GdLi2CN3 (space group C2/m) | ML-r2SCAN+rVV10 | enthalpy of formation: -1.03 eV/atom
Ru3In2Sb5 (space group I4/mmm) | ML-DFT-r2SCAN | enthalpy of formation: -0.15 eV/atom
AlCr3Fe7Ge2Pt (space group I4mm) | ML-DFT-r2SCAN | enthalpy of formation: -0.04 eV/atom
InCu6Sc12 (space group Im-3) | ML-DFT-r2SCAN | enthalpy of formation: -0.23 eV/atom
Th4ZrO10 (space group I4/mmm) | ML-r2SCAN+U | enthalpy of formation: -3.92 eV/atom
LiHfFeAs (space group F-43m) | ML-r2SCAN+rVV10 | enthalpy of formation: -0.40 eV/atom
Ca3SnAs2Se2 (space group Cmmm) | ML-r2SCAN+rVV10 | enthalpy of formation: -1.46 eV/atom
SrYAuTe2S (space group Cmcm) | ML-r2SCAN+rVV10 | enthalpy of formation: -1.53 eV/atom
SnScTe (space group P4/nmm) | ML-r2SCAN+rVV10 | enthalpy of formation: -0.89 eV/atom
La10Sc15Al6In4Sb5 (space group I-4m2) | ML-r2SCAN+rVV10 | enthalpy of formation: -0.67 eV/atom
Pt6Cu2HoTb7 (space group P1) | ML-DFT-r2SCAN | enthalpy of formation: -1.09 eV/atom
Ga2AlSeO2 (space group R-3) | ML-r2SCAN+rVV10 | enthalpy of formation: -1.74 eV/atom
ZrIrMgO4 (space group Imm2) | ML-DFT-r2SCAN | enthalpy of formation: -2.44 eV/atom
Zn3Ca3Ba (space group R-3m) | ML-DFT-r2SCAN | enthalpy of formation: -0.14 eV/atom
Ir2MnMg (space group P4/mmm) | ML-DFT-r2SCAN | enthalpy of formation: -0.38 eV/atom
ZnRh3Zr2 (space group P4/mmm) | ML-DFT-r2SCAN | enthalpy of formation: -0.78 eV/atom
Cr3Sc2S12 (space group P321) | ML-DFT-r2SCAN | enthalpy of formation: -0.97 eV/atom
Cu5Ba10O17 (space group P-1) | ML-DFT-r2SCAN | enthalpy of formation: -2.10 eV/atom
Mo6NpS8 (space group R-3) | ML-DFT-r2SCAN | enthalpy of formation: -1.03 eV/atom
Rh6TaSb (space group Pmmn) | ML-DFT-r2SCAN | enthalpy of formation: -0.45 eV/atom
Mg5Al2As4 (space group P-4m2) | ML-DFT-r2SCAN | enthalpy of formation: -0.53 eV/atom
CuAc2AsS5 (space group Ima2) | ML-DFT-r2SCAN | enthalpy of formation: -1.46 eV/atom
Cd2CaGe4 (space group Immm) | ML-DFT-r2SCAN | enthalpy of formation: -0.12 eV/atom
Pd3Sn6Zn2V36Al (space group Pmmm) | ML-DFT-r2SCAN | enthalpy of formation: -0.13 eV/atom